These calculated values have been blurred a little, so none is exact.

Estimated migration barrier (in all three dimensions) for C migration by the interstitial mechanism in ZrN (Fm-3m, rock-salt) (approximate r2SCAN): about 2.10 eV.
Estimated segregation energy from the bulk for B for Ge in the film (site 3, with 4 Ti and 3 Si as neighbours) at a contact of amorphous Ti0.50(Si,Ge)0.50 on Si0.5Ge0.5, wide sample 3 (approximate HSE06+SOC): about -1.11 eV.
The approximate r2SCAN (VASP, on a learned potential's structure, cutoff ev: 450, mesh ang: 32) number for the segregation energy per defect of a Σ11(113) grain boundary in Ir with H in hole 1 is -0.9 eV.
The approximate r2SCAN number for the top of the highest hop in which the guest moves of vacancy-mediated manganese diffusion on the tantalum sublattice in WC-type tantalum(III) nitride is 2.42 eV.
Q: What is the approximate r2SCAN free energy of segregation to grain boundaries for Sc solute in hcp Co at 850 K? A: -0.74 eV.
Using approximate r2SCAN, we find that the vacancy formation energy for vacancy-mediated palladium diffusion on the ruthenium sublattice in hcp elemental ruthenium is about 2.75 eV.
Note that the approximate HSE06+SOC electron barrier from the first layer into the second for AlAs0.6875Sb0.3125/Al0.25Ga0.75As0.75Sb0.25 on AlAs0.6875Sb0.3125(001) is about -0.17 eV.
Within the approximate r2SCAN (VASP, unrelaxed) approximation, the segregation energy from the bulk for P for Si in plane 5 (site 1, with 4 Si as neighbours) at a contact of amorphous Ti0.50Si0.50 on Si, sample 17 takes the value about -0.30 eV.
For the metastable transition level above valence band (0/-1) of a copper–hafnium defect pair (Cuᵢ–Hf_Si) in quartz (silicon(IV) oxide) (P3₂21) (remark: the host may rearrange around Hf_Si–Cu_i(-1)), approximate r2SCAN yields about 4.3 eV.
The approximate r2SCAN+rVV10 with HSE06 band edges data give the valence offset (film less substrate) for Pnma Sr2Ge(001) on P4/nmm WO3(001) as about 1.79 eV.
Density functional theory with approximate r2SCAN puts the binding energy (positive if they attract) (Nb_Hf(-1) + Sr_Hf(-2) → Nb_Hf–Sr_Hf(-3)) for a strontium–niobium defect pair (Sr_Hf–Nb_Hf) in baddeleyite-type hafnium(IV) oxide at about -0.1 eV.
Checked the approximate PBE0 metastable transition level above valence band (+1/0) for a gallium–carbon defect pair (Ga_Al–C_Al) in alpha-aluminum(III) oxide (R-3c) and got 5.4 eV.
The hole barrier from the first layer into the second for In₀.₅₆₂₅Al₀.₄₃₇₅As₀.₈₁₂₅P₀.₁₈₇₅/InₓAl₁₋ₓP (x = 0.9375), pseudomorphic on InP(110), according to approximate HSE06+SOC, is about 0.28 eV.
For reference, the approximate r2SCAN+rVV10 with HSE06 band edges valence offset (film less substrate) for cubic HfO₂(111) deposited on rhombohedral RbErS₂(0001) (remark: 4f levels left out) is -5.0 eV.
The value we adopt for the approximate HSE06 migration barrier (along [1 -1 0]) of fluorine hopping between interstitial positions in rutile titanium(IV) oxide (singly positive) (remark: At the highest saddle the closed shell isn't the lowest electronic state) is 2.57 eV.
The table lists the approximate HSE06 binding energy (positive if they attract) (between neutral defects) for a zinc–beryllium defect pair (Zn_Ga–Be_Ga) in zinc-blende gallium(III) antimonide (F-43m) as about -0.2 eV.
Here the hole barrier from the lower sheet into the upper for Mo0.25W0.75S2 on PtSSe (remark: this method failed a lab check: barrier for holes) is given by approximate r2SCAN+rVV10 with HSE06 band edges as about 0.37 eV.
